# Learned estimates of DFT results for real and hypothetical materials (not calculations)

[ML-r²SCAN+rVV10] tetragonal MoO₂ (100)/SrCl₂ (110) interface (remark: this method failed a lab check): work of separation = 0.39 J/m2
[ML-r²SCAN+rVV10] MoO₃ (100)/KLaO₂ (101̄4) interface (remark: this method failed a lab check): work of separation = 0.54 J/m2
[ML-r²SCAN+rVV10] Y₃Ge₄ (001)/K₂S₃ (110) interface (remark: this method failed a lab check): work of separation = 1.26 J/m2
[ML-r²SCAN+rVV10] Al (111)/ZnSnAs₂ (110) interface (remark: this method failed a lab check): work of separation = 1.04 J/m2
[ML-r²SCAN+rVV10] NdSe₂ (102̄)/GaAs (100) interface, lattice match 2 (remark: this method failed a lab check): work of separation = 0.82 J/m2
[ML-r²SCAN+rVV10] BAsO₄ (100)/Te (101̄0) interface (remark: this method failed a lab check): work of separation = 0.19 J/m2
[ML-r²SCAN+rVV10] Bi₂TeO₆ (110)/TiNiSn (100) interface (remark: this method failed a lab check): work of separation = 2.94 J/m2
[ML-r²SCAN+rVV10] RbSmS₂ (101̄4)/ZnIn₂Se₄ (001) interface, lattice match 2 (remark: this method failed a lab check): work of separation = 0.82 J/m2